# Learned estimates of DFT results

ML-HSE06 with spin–orbit coupling gives the interface of Ge$_{0.5}$Si$_{0.5}$ with GaP$_{0.25}$As$_{0.75}$, pseudomorphic on GaAs(110) (remark: this method failed a lab check) a hole barrier from the first layer into the second of 0.32 eV.